Predictions of a model fitted to DFT for possibly hypothetical materials:

TeCo3 (Pm-3m, no. 221) / ML-PBEsol / bulk resistivity at room temperature: 23 μΩ-cm
CoPt2AuB (Pmma) / ML-r2SCAN / bulk resistivity at room temperature: 17 μΩ-cm
Sn6PdHo2 (P3m1, no. 156) / ML-r2SCAN / bulk resistivity at room temperature: 36 μΩ-cm
ZnNiTb2 (P21/m, no. 11) / ML-r2SCAN / bulk resistivity at room temperature: 56 μΩ-cm
Sm2Y3Ge6Ir4 (C2/m, no. 12) / ML-r2SCAN / bulk resistivity at room temperature: 69 μΩ-cm
ZrScS3 (P21/m, no. 11) / ML-PBEsol / bulk resistivity at room temperature: 71 μΩ-cm
Sc4SiTe3 (R-3m) / ML-r2SCAN / bulk resistivity at room temperature: 44 μΩ-cm
Ti7BaN8 (Fm-3m, no. 225) / ML-PBEsol + SOC / bulk resistivity at room temperature: 40 μΩ-cm
Pd6InSe2 (I4mm) / ML-r2SCAN / bulk resistivity at room temperature: 67 μΩ-cm
Sc5In2S3 (C2/m) / ML-PBEsol / bulk resistivity at room temperature: 46 μΩ-cm
Bi2Rb (P63/mmc, no. 194) / ML-PBEsol + SOC / bulk resistivity at room temperature: 51 μΩ-cm
IrSe2 (P42/mnm) / ML-r2SCAN / bulk resistivity at room temperature: 43 μΩ-cm
Cu19Sn16 (P1) / ML-r2SCAN / bulk resistivity at room temperature: 18 μΩ-cm
InMg2P2 (P-6m2, no. 187) / ML-PBEsol / bulk resistivity at room temperature: 55 μΩ-cm
InTi2C MAX phase / ML-r2SCAN / bulk resistivity at room temperature: 11 μΩ-cm
Zr4CuS8 (P3m1, no. 156) / ML-r2SCAN / bulk resistivity at room temperature: 99 μΩ-cm